Estimated by a model fitted to DFT

Within ML-predicted r2SCAN+rVV10, the Cu₂SnTe₃(010)/RuAl(111) interface is found to have an ideal work of separation of 2.7 J/m2.
Within ML-predicted r2SCAN+rVV10, the SrZn₂P₂(101̄1)/AgAlS₂(110) interface is found to have an ideal work of separation of 0.5 J/m2.
Within ML-predicted r2SCAN+rVV10, the PdSb₂(110)/BAs(110) interface (remark: this method failed a lab check: work of separation) is found to have an ideal work of separation of 1.5 J/m2.
the SrSe(100)/K₂PdCl₄(001) interface was studied in ML-predicted r2SCAN+rVV10, where its ideal work of separation equals 0.3 J/m2.